PtN₂O₇ in Pc, monoclinic, at 300 K / ML-r2SCAN / isotopically pure lattice thermal conductivity: 2.33 W m⁻¹ K⁻¹
SnHgNa₂TeSe₃(201̄) in Cm, monoclinic / ML-r2SCAN+rVV10 / γ_surf: 0.33 J/m2
NiAl (110) on a PbWO₄ (001) substrate / ML-r2SCAN+rVV10 (remark: this method failed a lab check) / interfacial cleavage energy: 0.64 J/m2
Pt₃Ru₂Y₂Si₄ in Fmmm, orthorhombic / ML-r2SCAN / predicted energy gap: 0.00 eV